Q: What does ML-r2SCAN+rVV10 give for single-layer MoSSe (S side down)/Pb(111)?
A: The ideal work of separation (unrelaxed) is 0.5 J m⁻².

Task: estimate the ML-r2SCAN+rVV10 result for monolayer SnS on Cu(110).
Answer: ideal work of separation (unrelaxed) 1.4 J m⁻²

Task: estimate the ML-r2SCAN+rVV10 result for single-layer GeSe/Cr(100).
Answer: ideal work of separation (unrelaxed) 5.2 J m⁻²

Q: What does ML-r2SCAN+rVV10 give for single-layer antimonene/Mo(111)?
A: The ideal work of separation (unrelaxed) is 4.1 J m⁻².